Estimated by a model fitted to DFT

[estimated r²SCAN+rVV10] Lu(10-10) on CaMg2As2(0001) (remark: this method failed a lab check: work of separation): W_sep = 1.66 J/m²
[estimated r²SCAN+rVV10] MoGe2(001) on Ir4Si5(001): W_sep = 4.03 J/m²
[estimated r²SCAN+rVV10] MgPd(110) on MgAg(100): W_sep = 2.04 J/m²
[estimated r²SCAN+rVV10] Cr(110)/SrSnO3(001) stack (remark: this method failed a lab check: a work of adhesion's change between two substrates): W_sep = 3.46 J/m²
[estimated r²SCAN+rVV10] TbHg(110) on Ni3Sn4(001): W_sep = 2.13 J/m²
[estimated r²SCAN+rVV10] tetragonal MoO2(001) on Al(111): W_sep = 2.08 J/m²
[estimated r²SCAN+rVV10] ScPt(111) on W2C(010): W_sep = 3.83 J/m²
[estimated r²SCAN+rVV10] TaSi2(10-10) on CsCl(110) (remark: this method failed a lab check: work of separation): W_sep = 0.79 J/m²
[estimated r²SCAN+rVV10] Ti2GaN(0001) on TbHg(110): W_sep = 3.23 J/m²
[estimated r²SCAN+rVV10] YZn(110) on rhombohedral GeTe(11-20) (remark: this method failed a lab check: work of separation): W_sep = 1.89 J/m²
[estimated r²SCAN+rVV10] IrO2(110) on Sc2C(01-11): W_sep = 5.62 J/m²
[estimated r²SCAN+rVV10] V2GaC(10-10) on Ba2ZnSb2(011) (remark: this method failed a lab check: work of separation): W_sep = 1.06 J/m²